Estimated by a model fitted to DFT

| compound | method | remark | work of separation [J/m²] |
|---|---|---|---|
| Ccce AuSn4(110) on Fm-3m Ac(111) | estimated r²SCAN+rVV10 | - | 1.99 |
| Os(0001) on top of Ta-terminated 211 MAX-type Ta2AlC(0001) | estimated r²SCAN+rVV10 | this method has passed no lab check, and failed one on pairs that react | 6.06 |
| YGa2(11-20) [P6/mmm]/MgF2(110) [P4_2/mnm] junction | estimated r²SCAN+rVV10 | this method failed a lab check: work of separation | 0.58 |
| Tl(10-10) [P6_3/mmc]/Ni3S2(10-11) [R32] junction | estimated r²SCAN+rVV10 | - | 1.04 |